* amorphous Si0.55Ba0.33Al0.12O1.61: ML-r²SCAN+rVV10 (remark: a learned potential made the glass) formation energy -3.2 eV per atom
* bilayer CrCuP2Se6: ML-r²SCAN+rVV10 (remark: this method failed a lab check) W_sep 0.27 J/m²